Output of a DFT surrogate for possibly hypothetical materials (not calculations):

[ML-HSE06] Ni(NH3)CO3 (space group Pna21, no. 33): estimated E_gap = 4.9 eV
[ML-HSE06] Fr3RbTl2F6 (space group C2/m, no. 12): estimated E_gap = 4.9 eV
[ML-HSE06] K3Mn2SnCl9 (space group P-3m1, no. 164): estimated E_gap = 3.9 eV
[ML-HSE06] Sr3Te2Ge4 (space group C2/m, no. 12): estimated E_gap = 0.0 eV
[ML-HSE06] KBaThTaO6 (space group F-43m, no. 216): estimated E_gap = 4.8 eV
[ML-HSE06] Ta2Ni2Bi3S12 (space group P-42m, no. 111): estimated E_gap = 0.1 eV
[ML-HSE06] ScV7P10WO47 (space group P63/m): estimated E_gap = 2.9 eV
[ML-HSE06] CuBr3 (space group P-1, no. 2): estimated E_gap = 0.9 eV
[ML-HSE06] Ho2Zn17 (space group R-3m, no. 166) (remark: 4f levels left out): estimated E_gap = 0.0 eV
[ML-DD-r2SCANH with spin-orbit coupling] CaNiP2S6 (space group C2): estimated E_gap = 3.2 eV
[an ML model of an optimally tuned hybrid with spin-orbit coupling] Sr2La10Cu3O20 (space group Cmce, no. 64): estimated E_gap = 3.6 eV
[ML-HSE06] FrAmS2 (space group R-3m, no. 166): estimated E_gap = 1.3 eV
[ML-HSE06] CdInAlO4 (space group Cmcm, no. 63): estimated E_gap = 2.9 eV
[ML-HSE06] Ca5Ge2Po2 (space group Cmce, no. 64): estimated E_gap = 1.3 eV
[ML-HSE06] samarium pyrogermanate (space group P-1, no. 2) (remark: 4f levels left out): estimated E_gap = 5.4 eV
[ML-PBE0] Cs3Pb4AgF12 (space group P2/m): estimated E_gap = 5.2 eV
[ML-HSE06] Cs3ErCl6 (space group P21/c, no. 14) (remark: 4f levels left out): estimated E_gap = 6.7 eV
[ML-HSE06] Ca2MgHgS4 (space group I-42m): estimated E_gap = 2.9 eV
[ML-HSE06] K2Na2PuSe4 (space group C2/m): estimated E_gap = 1.3 eV
[ML-HSE06] LiYTiO4 (space group P2/c, no. 13): estimated E_gap = 5.0 eV
[ML-HSE06] Ni3Sb5Te (space group P2/m, no. 10): estimated E_gap = 0.0 eV
[ML-HSE06] ScGaO3 (space group R3c, no. 161): estimated E_gap = 5.8 eV
[ML-HSE06] Hg2TeO4 (space group Pmmn): estimated E_gap = 2.3 eV
[ML-HSE06] Rb2CdTeSe (space group Pccm, no. 49): estimated E_gap = 2.3 eV
[ML-HSE06] Na5Sm4Si3GeO16F (space group C2/m, no. 12) (remark: 4f levels left out): estimated E_gap = 6.1 eV
[ML-HSE06] Sr2ScN2F (space group Pnma, no. 62): estimated E_gap = 3.0 eV
[ML-HSE06] Sr4CoFe2O12 (space group R-3m, no. 166): estimated E_gap = 0.0 eV
[ML-HSE06] LaCoSb3 (space group Pbcm, no. 57): estimated E_gap = 0.0 eV
[ML-HSE06] lithium pentafluoroorthotellurate (space group C2/m, no. 12): estimated E_gap = 5.4 eV
[ML-HSE06] Sc15Te2Cl4 (space group Cmcm, no. 63): estimated E_gap = 0.0 eV
[ML-HSE06] CaTaAsO6 (space group Pna21, no. 33): estimated E_gap = 4.6 eV
[ML-HSE06] Rb2KNaGe2O3(PO4)2 (space group R3, no. 146): estimated E_gap = 5.5 eV